At the ML-r²SCAN level, orthorhombic Ca2RuIrGe2 in Ibam shows an incompressibility of 73 GPa. At the ML-r2SCAN+rVV10 level, trigonal MnCuZnP2 in P3m1 shows an incompressibility of 88 GPa. At the ML-r²SCAN level, monoclinic InHf6N3 in P2_1/m shows an incompressibility of 160 GPa. According to ML-r2SCAN+rVV10, tetragonal Nb2CdSi2Ag4PbS12 in P4/nmm has an incompressibility of 47.7 GPa. According to ML-r²SCAN, orthorhombic V6Cr3Fe2Mo2 in Amm2 has an incompressibility of 154 GPa. At the ML-r²SCAN level, monoclinic Ca5AgO6 in C2/m shows an incompressibility of 112 GPa. At the ML-r²SCAN level, monoclinic NbTiCoTe4 in Cm shows an incompressibility of 49.2 GPa. According to ML-r²SCAN, tetragonal Mg2ZnIn in P4/mmm has an incompressibility of 50.2 GPa. At the ML-r²SCAN level, tetragonal Ce2MgTa2 in P4/mbm shows an incompressibility of 70 GPa. At the ML-r2SCAN+rVV10 level, trigonal Sn3P2 in P-3m1 shows an incompressibility of 45.1 GPa. At the ML-r²SCAN level, Ga3Ni2In2 in R-3m shows an incompressibility of 95 GPa. According to ML-r²SCAN, Ho2SiO4Te in Pbcm has an incompressibility of 122 GPa.